Neural-network predictions (not first-principles results).

1. Ga4AgGe4Au3 (F-43m): ML-r2SCAN meta-GGA enthalpy of formation 0.00 eV per atom
2. hexagonal Cr3Ag8IO12F (#176): ML-r2SCAN meta-GGA hole effective mass 2.59 m_e